Au2Cu5Mn3 (space group #5) by ML-r2SCAN → plasmonic quality −ε1/ε2 at 633 nm 0.22
InZn4Pd5 (space group #123) by ML-r2SCAN → plasmonic quality −ε1/ε2 at 633 nm 1.09
InZn4Pt3Sr2 (space group #115) by ML-r2SCAN → plasmonic quality −ε1/ε2 at 633 nm 0.64
SnIn3Au4Sr2 (space group #115) by ML-r2SCAN → plasmonic quality −ε1/ε2 at 633 nm 0.89